Within an ML model of the study of adsorption in HSE06 (starting from r²SCAN's structures), SnScCuTe2Se (001) (Cmcm) is found to have an E_ads of CO (HSE06) of -0.5 eV.

Al4Si3O12 (Cmcm) was studied in ML-r2SCAN, where its ε_elec from r2SCAN equals 2.7.

Within ML-HSE06 with spin–orbit coupling, the SiGe (Ge fraction 0.46875)/AlAsP (P fraction 0.3125) interface grown on Ge(110) (remark: this method failed a lab check) is found to have a conduction band offset (second layer relative to the first layer) of 0.1 eV.

The (210) surface of Na3Zr6N8 (sodium zirconium nitride) (Pm-3n) was studied in ML-r2SCAN, where its WF equals 2.4 eV.

Within ML-r²SCAN with HSE06 band edges, the Zr2Ga/AlN (10-10) contact (remark: this method failed a lab check) is found to have a Schottky barrier Φn of 2.4 eV.

Within ML-r²SCAN with HSE06 band edges, B on the Si site in Ga11In12Si2P23 (Pm) (remark: further charges may be stable) is found to have a (0/-1) level relative to the valence band maximum of 0.0 eV.

Within ML-DD-RSH-CAM, Nd on the Ca site in CaZn2As2 (calcium zinc arsenide) (P-3m1) (remark: further charges may be stable; 4f levels left out) is found to have a (0/-1) level relative to the valence band maximum of 1.3 eV.

a crystalline Ba3NiN4/HfO2 gate stack was studied in ML-r2SCAN (remark: a learned potential made the glass), where its ideal work of separation with unrelaxed surfaces equals 2.1 J/m².

Within ML-r2SCAN, the OsB2/4H-SiC (000-1) contact is found to have an interface energy of 1.9 J/m².

The interchange of one Bi atom and one Ca atom in Ca-Bi compound Ca5Bi3 (P63/mcm) (charge: 0) was studied in ML-r²SCAN+rVV10, where its energy cost of swapping two nearby atoms equals 4.9 eV.

Within ML-r²SCAN+rVV10, WSi2 (001) (I4/mmm)/Co2Al9 (001) (P21/c) (remark: this method failed a lab check) is found to have a work per unit area to separate the interface into two free surfaces of 3.4 J/m².

The (110) surface of CdSnP2 (cadmium tin phosphide) (I-42d) was studied in ML-r2SCAN, where its IP equals 5.5 eV.

W on the Ga site in GaTaO4 (gallium tantalum oxide) (Pnc2) was studied in an ML model of the study of a defect (r²SCAN, against HSE06's band edges) (remark: further charges may be stable), where its formation energy of the defect with the Fermi level at mid-gap, under growth conditions that favour it equals -1.1 eV.

Sr5GdYAl(BO3)6 (P1) was studied in ML-HSE06, where its estimated Eg equals 1.8 eV.

Within ML-r2SCAN, Zr8Ta7TiS8N8 (P-6m2) is found to have a plasma frequency ωp of 2.7 eV.

Within ML-HSE06, the (101) surface of CdAs4 (cadmium arsenide) (P41212) (from the bulk band edges) is found to have an IP of 5.0 eV.

Sn2SeS3 (Pm) was studied in ML-r²SCAN+rVV10, where its effective mass of holes equals 0.9 m_0.

Within ML-r2SCAN, In2IrPd3Ge4 (P63mc) is found to have a plasma frequency ωp of 4.3 eV.

Within ML-r2SCAN, the (001) surface of Mg2GaSbO6 (P21/m) is found to have an IP of 7.1 eV.

Li2Ti3Pd2AuIn3 (I-4m2) was studied in ML-r2SCAN, where its ε_elec from r2SCAN equals 25.

Within ML-r²SCAN+rVV10, glassy BAlOx (B:Al = 66:34) (remark: a learned potential made the glass) is found to have a ΔEf of -2.7 eV/atom.

Within ML-r²SCAN+rVV10, the VS2/single-layer BiOI junction is found to have a work of separation without relaxation of 0.3 J/m².

Ba2ZrO4 (I4/mmm) was studied in ML-r²SCAN, quasi-harmonic to first order, where its average linear CTE at 300 K (r2SCAN) equals 10 ×10⁻⁶ K⁻¹.

A neutral missing Te atom in SrMg3Te4 (strontium magnesium telluride) (P3m1) (tellurium-rich environment) was studied in ML-r²SCAN+rVV10, where its E_form equals 3.7 eV.